- Cu alloyed with Re (T = 800 K): ML-r2SCAN free energy of segregation to grain boundaries -0.3 eV
- Ta alloyed with La (T = 400 K): ML-r2SCAN free energy of segregation to grain boundaries -1.4 eV
- V in Ti at 800 K: ML-r2SCAN free energy of segregation to grain boundaries -0.2 eV
- Pt alloyed with V (T = 600 K): ML-r2SCAN free energy of segregation to grain boundaries 0.0 eV